Surrogate-model predictions

Within ML-predicted HSE, the Na_La–Be_Al center in rhombohedral perovskite LAO is found to have a binding energy of the complex for EF at midgap (energy released on pairing) of -0.29 eV.
Within ML-estimated HSE, the Nb_Ga–Cl_N center in gallium nitride (remark: shallow levels aren't counted) is found to have a (+2/0) transition level above the valence band of 3 eV.
V_O-mediated Se_O diffusion in α-quartz silica (q = 0) was studied in ML-r²SCAN, where its migration barrier equals 4.97 eV.
Within ML-estimated HSE, interstitial Ta (Taᵢ) diffusion in germanium (q = 0) is found to have a migration barrier of 1.82 eV.
The N_As–Li_Ga center in gallium arsenide was studied in ML-estimated HSE, where its binding energy of the complex for EF at the CBM (energy released on pairing) equals 0.67 eV.
Within estimated HSE, the Naᵢ–V_Al center in alpha-aluminum oxide (remark: shallow levels aren't counted) is found to have a (+1/0) donor level below the conduction band of 7.16 eV.
The Liᵢ–La_Si center in sinoite (disilicon dinitride oxide) was studied in ML-estimated HSE (remark: shallow levels aren't counted), where its (+2/+1) double donor level above the valence band equals 0.23 eV.
The Fᵢ–Mn_Hf center in monoclinic hafnia was studied in estimated HSE (remark: shallow levels aren't counted), where its (-2/-3) triple acceptor level below the conduction band equals 2.46 eV.